In(101) on LiCl(110) (rock salt structure)
functional: ML-r2SCAN+rVV10
remark: this method failed a lab check
work of separation (WoS): 0.30 J/m^2

a-La<sub>0.6</sub>B<sub>0.4</sub>O<sub>1.5</sub>
functional: ML-r2SCAN meta-GGA
remark: a learned potential made the glass
low-frequency dielectric constant: 17.7